Estimates, from a fitted model

Table. ML-estimated energy gap [eV].
Al6Cd2H4O13 (space group P21) = 5.1
Ag2ZnGeS4 = 2.5
SrZn2N1.85As0.15 = 1.5
Tl2Si(AsSe3)2 = 1.5
Ga0.29Sb1.71Se0.3 = 0.55
Cr7S5F11 = 2.2
Rb2Hg2PdBr7.52I0.48 = 2.2
Ag2RhSe8 (silver rhodium selenide) = 1.0
Mg6H12Ru6O24 = 1.3
NaPr8S6Cl7N2 = 3.2
Ba2As0.7Bi1.3Se5 = 1.0
FeO7Sb4Se6Sr6 = 1.4
Li2ZnSnSe0.3S3.7 = 2.7
B2BiN3 = 2.3
F4B = 10.2
SrSb2P2O11 = 4.1
Cs2Sn0.98In0.02I5.97 (cesium tin indium iodide) = 1.3
Cs2NbCuTe4 = 1.5
Ca3Ta2NiO9 = 3.8
RbPrZnTe3 (rubidium praseodymium zinc telluride) = 1.7
GdFe3(BaO3)4 = 0.8
Ge0.2P1.8Os = 1.0
Br6Sn4S = 2.6
HO2V = 1.5
Ti12Sb6Au3IO12 = 0.29
Na0.05Rb0.95Er2AsS7 = 2.5
BaCa4Au2O8 (barium calcium gold oxide) = 2.5
Tb3MoS6I3 = 1.6
WS0.11Se1.89 = 1.6
Nb2SbTe4 = 0.21
ZnMo0.2W0.8O4 (zinc molybdenum tungsten oxide) = 3.4
K3Ga3Sn7S20 (potassium gallium tin sulfide) = 2.6